Estimated by a model fitted to DFT

| Crystal | Method | Remark | Work of separation W_sep [J/m²] |
|---|---|---|---|
| V3B4(112)/Cu(111) junction | estimated r2SCAN+rVV10 | - | 3.4 |
| BaMoO3(110)/Cu2CdGeSe4(001) junction | estimated r2SCAN+rVV10 | this method failed a lab check: work of separation | 0.6 |